Estimates, from a fitted model

# ML-estimated fundamental band gap [electron volts]
Eu0.8Ca1.2HfTe2S2 is 1.22
Ni2MgO3 is 3.84
Sr0.95Fe0.05Nb2O6 is 2.90
SnCe2O4 is 2.21
KAgSnS3 is 2.21
Ag3TeBrO4 is 1.83
Mg4Sb3 is 0.73
Li4.6AlAg0.4S4 is 4.06
Rb3Ge0.9Ti2.1Te11 is 0.65
Cs2AgBiBr5.4I0.6 is 2.22
NbAg3S4 is 2.44
BaBeTiO4 is 4.68
Lu8I2O11 is 4.90
Bi2Co2SO9 is 2.30
MoS1.58Se0.42 is 1.84
Zn0.75Cd0.25Ga2S4 is 3.49
TmV0.46P0.54O4 is 4.03
Al3MgNdO7 is 6.37
Cs0.6Rb0.4AuI3 is 1.07
Al6Te10Pb is 1.69
K3As2Br9 is 2.48
EuHCl0.7Br0.3 is 2.31
Cs1.92K0.08PtI6 is 1.30
WPr3Br3O6 is 3.27